Approximate values from a learned model for possibly hypothetical materials:

crystal, space group, case, functional, remark, result
Fe4Be2Ba2N5, "P321, no. 150", -, ML-r2SCAN, -, plasma frequency 1.16 eV
Sr2Ca2Li2Te5, "P-3m1, no. 164", -, ML-r2SCAN, -, electronic permittivity by r2SCAN 5.39
CrKCs2Br6, "Fm-3m, no. 225", -, ML-r2SCAN+U+rVV10, -, mean electron mass 2.53 electron masses
Fd-3m Fe3O4(110) on P-4m2 AlInAs2(112) [zincblende (110)], -, -, ML-r2SCAN+rVV10, this method failed a lab check, work of separation 1.29 J/m²
AlSrGeN3, "P21, no. 4", (10-1) surface, ML-r2SCAN, -, ionization potential 3.76 eV
Ga55B24Al21 metallic glass, -, -, ML-r2SCAN, a learned potential made the glass; the modulus is about 15% above a fully relaxed glass's, Young's modulus 95 GPa
Co2HfY, "P21/m, no. 11", -, ML-r2SCAN, -, bulk modulus 96 GPa
Sn2Ni2Sr, "P4/nmm, no. 129", (210) surface, ML-r2SCAN, -, work function 3.67 eV